| formula | method | remark | ε(0) |
|---|---|---|---|
| amorphous Ba13Se51S36 | ML-r²SCAN | a learned potential made the glass | 10.0 |
| amorphous indium gallium tin oxide (Ga/(In+Ga+Sn) = 0.31, Sn/(In+Ga+Sn) = 0.26) | ML-r²SCAN | a learned potential made the glass | 14.6 |
| amorphous Si41Al27P22Sr10 oxynitride with 44% N | ML-r²SCAN | a learned potential made the glass | 7.9 |
| amorphous silicon zirconium oxide (Zr/(Si+Zr) = 0.04) | ML-r²SCAN | a learned potential made the glass | 3.99 |
| amorphous Ga₀.₂₈Al₀.₂₅Te₀.₂₆Zn₀.₂₁Ox | ML-r²SCAN | a learned potential made the glass | 12.1 |
| amorphous Si₀.₅₁Al₀.₄B₀.₀₉Ox | ML-r²SCAN | a learned potential made the glass | 5.05 |
| amorphous silicon barium zirconium oxynitride (Si₀.₆₉Ba₀.₁₅Zr₀.₁₆O₀.₅₈₆N₀.₈₄₃) | ML-r²SCAN | a learned potential made the glass | 11.4 |
| amorphous Sr69H12N11B8 at 2.153 g/cm³ | ML-r²SCAN | a learned potential made the glass | 14.0 |